Calculated results with some random noise added

When B on Ga's site next to interstitial Ga in wurtzite GaN (P63mc) is calculated with approximate hybrid DFT (HSE06), the pair binding energy (B_{Ga}× + Ga_{i}• -> (B_{Ga}–Ga_{i})•, energy released on pairing) is 3.59 eV. We ran approximate hybrid DFT (HSE06) on the C_{O}–Ta_{Hf} pair in ferroelectric orthorhombic HfO2 (remark: some electrons of C_O–Ta_Hf(-7) may be the host's own; C_O–Ta_Hf(-7) may not be converged; some electrons of Ta_Hf(-5) may be the host's own; Ta_Hf(-5) may not be converged) and found that its pair binding energy (C_{O}′′ + Ta_{Hf}′′′′′ -> (C_{O}–Ta_{Hf})′′′′′′′, energy released on pairing) is -0.97 eV.